compound	symmetry	system	theory	remark	result
GeGaAlSb2Se2	P1	-	ML-r2SCAN+rVV10	-	valence-band hole effective mass 0.4 m_0
Tl<sub>2</sub>PdAs<sub>4</sub>Se<sub>8</sub>	Cm, no. 8	(001) surface	ML-r2SCAN+rVV10	-	surface energy σ 0.2 J/m^2
SbPt	C2/m, no. 12	(001) surface	an ML model of the study of adsorption in HSE06 (starting from r2SCAN's structures)	-	CO adsorption energy (HSE06) -0.4 eV
interface between IrTa and a-SiO<sub>2</sub>	-	-	ML-r²SCAN	a learned potential made the glass	rigid work of separation 1.8 J/m^2
Ti4B3Au2O3	C2/m	-	ML-r²SCAN	-	predicted energy gap 0.0 eV
pyrope garnet Mg<sub>3</sub>Al<sub>2</sub>Si<sub>3</sub>O<sub>12</sub>	-	B substitutional on Si (B<sub>Si</sub>)	ML-r2SCAN with HSE06 band edges	further charges may be stable	trap level E<sub>t</sub> − E<sub>v</sub> (0/-1) 1.9 eV
Y<sub>4</sub>Pt<sub>3</sub>	R-3, no. 148	one platinum and one yttrium atom with their lattice sites swapped, charge: 0	ML-r²SCAN	-	formation energy of a close antisite pair 3.2 eV
triclinic BiNbO<sub>4</sub>	-	H interstitial (H<sub>i</sub>)	an ML model of the study of a defect (r2SCAN, against HSE06's band edges)	further charges may be stable	ΔE<sub>f</sub> of the defect at midgap under optimal growth conditions for its formation 0.2 eV
In (101)/ML GaTe contact	-	-	ML-r2SCAN+rVV10	-	unrelaxed W<sub>sep</sub> 0.3 J/m^2
LaCO<sub>2</sub>	R-3m, no. 166	-	ML-r²SCAN	-	valence-band hole effective mass 1.7 m_0
HfZr3W8O32	Amm2	(010) surface, from the bulk band edges	ML-HSE06	-	ionization potential (IP) 9.9 eV
Te-Y-Al-O-N glass (cation ratio Te:Y:Al = 87:9:4, N/(N+O) = 0.19)	-	-	ML-r2SCAN+rVV10	a learned potential made the glass	density (d) 5.4 g cm⁻³